Machine-learning estimates, not calculations

When BaSnF₆ (101̄0) with a hexagonal CdSe (112̄0) overlayer is calculated with estimated r²SCAN+rVV10, the work of separation is 0.37 J/m². When I4/m Ti4O5(100) on P6322 Ni3N(0001) is calculated with estimated r²SCAN+rVV10, the work of separation is 3.67 J/m².